Zr₂PbFeO₆(100) surface (Imm2, #44) by ML-r2SCAN meta-GGA -> surface energy 0.96 J/m²